Machine-learning estimates, not calculations

Within surrogate HSE06, W on the Hf sublattice and Ta occupying one Hf site side by side in m-HfO2 is found to have a neutral-state association energy of 0.11 eV. A Ru substitutional on Si complexed with a vanadium substitutional on Si in 4H-SiC was studied in surrogate hybrid DFT (HSE06), where its association energy ((Ru_Si–vanadium_Si)[2-] formed from Ru_Si[-] + vanadium_Si[-], > 0 is attractive) equals 0.01 eV. One C atom in an interstitial position immediately neighbouring the H_i defect in monoclinic ZrO2 [P21/c] was studied in ML-HSE06, where its binding energy of the neutral pair equals 2.52 eV. An interstitial O atom paired with the Fe_Si substitutional defect at nearest-neighbour distance in α-quartz SiO2 was studied in ML-predicted HSE06, where its energy lowering upon pairing, Fe_Si(-1) + O_i(0) → Fe_Si–O_i(-1) equals 0.69 eV.